Surrogate-model predictions (not calculations)

| Compound | Symmetry | Method | Electronic polarizability [Å³ per formula unit] |
|---|---|---|---|
| Cu₁₅Mg₁₄Sr₂₂AsP₂₈ | P1, triclinic | ML-r2SCAN meta-GGA | 74 |
| TiAg₂SrO₄ | I222, orthorhombic | ML-HSE06 hybrid DFT | 15.4 |
| CdBa₂Te₃ | Pnma, orthorhombic | ML-HSE06 hybrid DFT | 34.8 |
| SnTiCa₃F₁₂ | P3c1, trigonal | ML-HSE06 hybrid DFT | 18.2 |
| Ca3Mg5Si8As16 | I-4 | ML-r2SCAN meta-GGA | 85 |
| La2Hf3W9O24 | P2/c | ML-HSE06 hybrid DFT | 57.7 |
| NbRb₃F₈ | P6₃mc, hexagonal | ML-r2SCAN meta-GGA | 14.1 |
| RbNiSiO₃F | P-62m, hexagonal | ML-r2SCAN meta-GGA | 8.5 |
| Co₂GeO₃ | Cc, monoclinic | ML-r2SCAN meta-GGA | 10.9 |
| Ca4V2O9 | P-3c1 | ML-r2SCAN meta-GGA | 23.8 |
| VK₂O₃F | Pnma, orthorhombic | ML-HSE06 hybrid DFT | 9.6 |
| CaNaAs | P4/nmm, tetragonal | ML-HSE06 hybrid DFT | 11.7 |
| CsNbP₂O₈ | C2/m, monoclinic | ML-HSE06 hybrid DFT | 18.2 |
| InBiCN2O2 | P-3m1 | ML-r2SCAN and HSE06 | 13.3 |
| Zr₃Hf₅Sr₆Ge₄O₃₀ | P2₁, monoclinic | ML-r2SCAN meta-GGA | 62.0 |
| W₃MoZn₂Ca₆O₂₀ | Pc, monoclinic | ML-HSE06 hybrid DFT | 39.8 |